Estimated by a model fitted to DFT

[ML-r2SCAN+rVV10] hexagonal Hf (10-10) on top of cubic ZrB12 (100): work of separation = 5.4 J/m²
[ML-r2SCAN+rVV10] cubic CoGa (110) on top of cubic ZnS (110) (remark: this method failed a lab check: work of separation): work of separation = 0.8 J/m²